formula  symmetry  theory  remark  estimated bandgap [eV]
CsLi3Lu6Ag2Se12  P-43m  ML-HSE06 hybrid DFT  -  2.54
PtGeIn  P21/c  ML-HSE06 hybrid DFT  -  0.00
BeMg$_{2}$S$_{5}$Zn$_{2}$  P$\bar{1}$, no. 2  ML-HSE06 hybrid DFT  -  4.21
Cl$_{4}$CoMg  P2/m, no. 10  ML-HSE06 hybrid DFT  -  4.28
Ba$_{2}$O$_{12}$Si$_{3}$Sr$_{3}$Te  P2$_{1}$/m, no. 11  ML-HSE06 hybrid DFT  -  3.19
C$_{4}$H$_{12}$OMn  C2/c, no. 15  ML-HSE06 hybrid DFT  -  5.02
Mg$_{3}$N$_{4}$SiSr  I4$_{1}$/a, no. 88  ML-HSE06 hybrid DFT  -  3.76
AuCa$_{3}$O  Pm$\bar{3}$m, no. 221  ML-HSE06 hybrid DFT  -  0.00
Y4ScSe7  Cm  ML-HSE06 hybrid DFT  -  0.00
Te3MoO8  Fm-3m  ML-HSE06 hybrid DFT  -  1.96
Nb$_{3}$S$_{3}$Sc$_{8}$Te$_{6}$  P2$_{1}$/m, no. 11  ML-HSE06 hybrid DFT  -  0.00
Gd$_{2}$Mn$_{4}$O$_{11}$Sr$_{2}$  I4/mmm, no. 139  ML-HSE06 hybrid DFT  -  0.81
NaNdF4  P3  ML-HSE06 hybrid DFT  4f levels left out  9.68
GaLiS$_{2}$  Fd$\bar{3}$m, no. 227  ML-HSE06 hybrid DFT  -  2.37
V2SiO6  P42/mnm  ML-GW (G₀W₀@r2SCAN)  -  1.40
Cu2AgBi3Te12  P-43m  ML-HSE06 hybrid DFT  -  0.15